formula, symmetry, functional, estimated band gap with SOC [eV]
H2TeCl6, R-3, ML-r²SCAN+rVV10, 2.75
Y2MgO4, Cmce, ML-GW (G0W0 from r²SCAN), 5.92
Pb(AlF4)2, C2/m, ML-r2SCAN meta-GGA, 5.54
SnSeS, P3m1, ML-r²SCAN+rVV10, 1.12